This document contains no calculations or measurements, only machine-learned estimates of what each named method would give. Some random noise has been added.

The estimated r2SCAN data give the work of separation (relaxed separated slabs minus the joined interface, per unit area, with the impurity on its preferred side) for an interface holding 13.3 atoms of Mn per square nanometre between CoAl(110) and MgO(001) (remark: not checked against measurements) as 1.8 J m⁻².
Next is the complex formed by a substitutional Se impurity at the Si site and a substitutional Hf impurity at the Si site (SeSi–HfSi) in zinc-blende SiGe (chemically ordered alloy), where estimated HSE06 puts the pairing energy (energy released on pairing) for neutral defects at 0.4 eV.
System: the Cᵢ–B(Ge) pair in zinc-blende Si₀.₅Ge₀.₅ (modeled as an ordered alloy); functional: estimated HSE06; association energy for neutral defects (positive means attraction): about 1.7 eV.
For Ti at an interstitial site located at the Si(111)/BaGe (relaxed from COD 2311050) boundary (remark: an idealized interface), estimated r2SCAN gives the segregation energy (dopant energy at the best interface site minus that inside the semiconductor) as about -0.78 eV.
Entry for a Cl dopant on a S site paired with a F dopant on a S site in zinc blende ZnS (F4̄3m): estimated HSE06 binding energy E_b for neutral pair from neutral constituents (isolated defects minus complex) = about 0.9 eV.
